Estimated by a model fitted to DFT

YB12(100)/SrO(100) by ML-estimated r²SCAN+rVV10 (remark: this method failed a lab check: work of separation) => work of separation 1.74 J/m²
Pt(100)/LaRhO3(110) by ML-estimated r²SCAN+rVV10 (remark: this method failed a lab check: work of separation) => work of separation 2.38 J/m²
Bi(0001)/TaN(001) (rock salt type) interface by ML-estimated r²SCAN+rVV10 (remark: this method has passed no lab check, and failed one on pairs that react) => work of separation 1.01 J/m²
YP(100)/rhombohedral InSe(0001) by ML-estimated r²SCAN+rVV10 (remark: this method failed a lab check: work of separation) => work of separation 0.38 J/m²
Ni2Ge(100)/SnS(100) by ML-estimated r²SCAN+rVV10 (remark: this method failed a lab check: work of separation) => work of separation 1.05 J/m²
Pnma Ni2Si(100) on Pnnm FeSe2(010) by ML-estimated r²SCAN+rVV10 (remark: this method failed a lab check: work of separation) => work of separation 1.96 J/m²
Be(0001)/HfO2(100) (polar orthorhombic hafnia type) interface by ML-estimated r²SCAN+rVV10 (remark: this method failed a lab check: a work of adhesion's change between two substrates) => work of separation 1.17 J/m²
Cmce Ga(111) on Fm-3m TaC(100) by ML-estimated r²SCAN+rVV10 => work of separation 1.47 J/m²